crystalline Zr3Ru–a-HfO2 interface by ML-DFT-r2SCAN (remark: a learned potential made the glass; this method failed a lab check) → Φm,eff 3.57 eV
Co3Y–a-HfSiO4 interface by ML-DFT-r2SCAN (remark: a learned potential made the glass; this method failed a lab check) → Φm,eff 3.77 eV
Pd3Ba–a-ZrO2 interface by ML-DFT-r2SCAN (remark: a learned potential made the glass; this method failed a lab check) → Φm,eff 3.91 eV
NbTa–a-HfSiO4 interface by ML-DFT-r2SCAN (remark: a learned potential made the glass; this method failed a lab check) → Φm,eff 4.10 eV
largely disordered Mg3Ca–a-Al2O3 interface, with 2 O/nm² at the interface by ML-DFT-r2SCAN (remark: a learned potential made the glass; this method failed a lab check) → Φm,eff 3.14 eV
crystalline Hf3YN4–a-HfSiO4 interface by ML-DFT-r2SCAN (remark: a learned potential made the glass; this method failed a lab check) → Φm,eff 4.51 eV
crystalline Y–a-Al2O3 interface, with 7 O/nm² at the interface by ML-DFT-r2SCAN (remark: a learned potential made the glass; this method failed a lab check) → Φm,eff 3.11 eV
largely disordered Zn3Ir on amorphous HfO2 with 7 O/nm² between them by ML-DFT-r2SCAN (remark: a learned potential made the glass; this method failed a lab check) → Φm,eff 4.81 eV